According to ML-r2SCAN, without spin-orbit coupling, averaged at 300 K, Tl2SrCl4 [I4/mmm] has a direction-averaged hole mass of 1.48 mₑ.

According to ML-r2SCAN+rVV10, C12H11Cl2NaNOW [P-1, triclinic] has an effective mass of holes of 16.2 mₑ.